These calculated values have been blurred a little, so none is exact

{"formula": "β-Ga2O3", "case": "N-on-O substitution next to interstitial Li", "xc": "approximate HSE06", "defect-pair binding energy for N_O(-1) + Li_i(+1) → N_O–Li_i(0) [eV]": 0.74}
{"formula": "zinc-blende GaP", "case": "complex of S at a P site and a Ga vacancy", "xc": "approximate HSE06", "remark": "v_Ga can rearrange into a lower defect", "complex binding energy with E_F at the conduction band's bottom [eV]": 1.31}
{"formula": "α-Al2O3", "sg": "R-3c", "case": "complex of Ca on the Al sublattice and a single Ca atom replacing Al at nearest-neighbour separation", "xc": "approximate HSE06", "remark": "the host may rearrange around Ca_Al–Ca_Al(+1)", "(+1/0) level measured from the valence band maximum [eV]": 0.41}
{"formula": "silicon", "case": "Ga at a site normally held by Si adjacent to Ga on the Si sublattice", "xc": "approximate HSE06", "binding energy in the neutral charge state [eV]": 0.85}
{"formula": "4H-SiC", "case": "single S atom replacing C immediately neighbouring P at a site normally held by C", "xc": "approximate HSE06", "(+3/+2) level measured from the valence band maximum [eV]": 2.05}
{"formula": "wurtzite AlN", "sg": "P63mc", "case": "single C atom replacing N as a nearest neighbour of Hf substituting for Al", "xc": "approximate HSE06", "ε(0/-1) referenced to the valence band edge [eV]": 5.52}
{"formula": "m-ZrO2", "case": "C on O's site next to interstitial H", "xc": "approximate HSE06", "complex binding energy for total charge +3 [eV]": 1.42}
{"formula": "ferroelectric orthorhombic HfO2", "case": "complex of a Sc_Hf substitution and tantalum in place of one hafnium atom", "xc": "approximate HSE06", "remark": "some electrons of Sc_Hf–Ta_Hf(-4) may be the host's own", "-2/-4 ionization level above the VBM [eV]": 5.5}
{"formula": "AlAs", "sg": "F-43m", "case": "interstitially diffusing Mg with charge +2, zinc-blende", "xc": "approximate r2SCAN", "hopping barrier for long-range diffusion (in all three dimensions) [eV]": 1.24}
{"formula": "sinoite (Si2N2O)", "case": "one O atom in place of a host N atom immediately neighbouring B substituting for Si", "xc": "approximate HSE06", "binding energy (attraction positive) for B_Si(0) + O_N(+1) → B_Si–O_N(+1) [eV]": 1.09}
{"formula": "InGaZnO4", "sg": "P2/m", "case": "nearest-neighbour configuration of the O interstitial and a single O interstitial, an ordered alloy", "xc": "approximate HSE06", "remark": "O_i–O_i(-4) may not be converged; at or just beyond a band edge in HSE06", "location of ε(-2/-4) above the valence band edge [eV]": 2.95}
{"formula": "rock-salt TiN", "case": "Pt_Ti–V_Ti pair", "xc": "approximate r2SCAN", "energy barrier for diffusion (excluding formation) (in all three dimensions) [eV]": 3.39}
{"formula": "wurtzite GaN", "case": "first-neighbour pair formed by Al substituting for Ga and Ca substituting for Ga", "xc": "approximate HSE06", "binding energy (positive if they attract) (Al_Ga(0) + Ca_Ga(+1) → Al_Ga–Ca_Ga(+1)) [eV]": 0.02}
{"formula": "α-quartz SiO2", "case": "Al on Si's site next to S on O's site", "xc": "approximate HSE06", "binding energy (positive if they attract) (between neutral defects) [eV]": 1.95}
{"formula": "zinc-blende BN", "case": "Si at a site normally held by B with a single C atom replacing B as its nearest neighbour", "xc": "approximate HSE06", "Fermi-level-dependent binding energy at the valence band's top [eV]": -0.52}
{"formula": "2H-MoS2", "sg": "P63/mmc", "case": "oxygen substituting for sulfur paired with a H_i interstitial", "xc": "approximate HSE06", "energy gain upon O_S(0) + H_i(+1) → O_S–H_i(+1) [eV]": 1.32}
{"formula": "rhombohedral LaAlO3", "case": "V_Al-H_i pair", "xc": "approximate HSE06", "remark": "at or just beyond a band edge in HSE06", "ε(-2/-4) referenced to the valence band edge [eV]": 5.29}
{"formula": "ZrSiO4", "sg": "I41/amd", "case": "Zr vacancy", "xc": "approximate HSE06", "remark": "v_Zr(-4) may not be converged", "-2/-4 level, VBM-referenced [eV]": 2.23}
{"formula": "diamond", "case": "nearest-neighbour configuration of a single As atom replacing C and one O atom in place of a host C atom", "xc": "approximate HSE06", "remark": "As_C–O_C(0) has rearranged away from the named sites", "binding energy (positive if they attract) (As_C(+1) + O_C(-1) → As_C–O_C(0)) [eV]": 3.95}
{"formula": "ZrN", "case": "S on the N site paired with a N vacancy, rock-salt", "xc": "approximate r2SCAN", "migration barrier (in all three dimensions) [eV]": 3.91}
{"formula": "2H-WS2", "sg": "P63/mmc", "case": "Cl-on-S substitution in the first coordination shell of H at an interstitial site", "xc": "approximate HSE06", "stabilization energy of the pair in Cl_S(0) + H_i(-1) → Cl_S–H_i(-1) [eV]": 0.83}
{"formula": "β-Si3N4", "sg": "P63/m", "case": "complex of aluminum replacing a silicon atom and carbon on the nitrogen site", "xc": "approximate HSE06", "binding energy (positive if they attract) (between neutral defects) [eV]": 0.85}
{"formula": "hafnon (HfSiO4)", "case": "complex of a B atom occupying a Si site and N on the O site", "xc": "approximate HSE06", "defect-pair binding energy for B_Si(-1) + N_O(0) → B_Si–N_O(-1) [eV]": 0.54}
{"formula": "SiGe, ordered as zinc blende (the real alloy is random)", "case": "interstitial Br atoms in charge state +1", "xc": "approximate r2SCAN", "remark": "At the highest saddle the closed shell isn't the lowest electronic state", "migration barrier (in all three dimensions) [eV]": 2.16}